Machine-learning estimates, not calculations

Task: estimate the ML-estimated r2SCAN+rVV10 result for La(111) on Ti-ended Ti2AlC(0001) (211 MAX structure) (remark: this method has passed no lab check, and failed one on pairs that react).
Answer: work of separation 2.77 J/m²

Task: estimate the ML-estimated r2SCAN+rVV10 result for RuSi(110)/NaH(100).
Answer: work of separation 0.98 J/m²

Q: What does ML-estimated r2SCAN+rVV10 give for ZrW2(110)/AgI(110) (remark: this method failed a lab check: work of separation)?
A: The work of separation is 1.98 J/m².

Q: What does ML-estimated r2SCAN+rVV10 give for Os(0001)/Li(100)?
A: The work of separation is 2.82 J/m².

Task: estimate the ML-estimated r2SCAN+rVV10 result for Ni3S2(01-12)/CoGe2(111).
Answer: work of separation 2.4 J/m²

Task: estimate the ML-estimated r2SCAN+rVV10 result for AlInP2(112) [zincblende (110)]/Li2Te(110).
Answer: work of separation 0.47 J/m²

Task: estimate the ML-estimated r2SCAN+rVV10 result for MgO(100)/Y2Ge2O7(001).
Answer: work of separation 1.07 J/m²

Q: What does ML-estimated r2SCAN+rVV10 give for Ba4Ta2O9(10-10)/InOF(101)?
A: The work of separation is 0.67 J/m².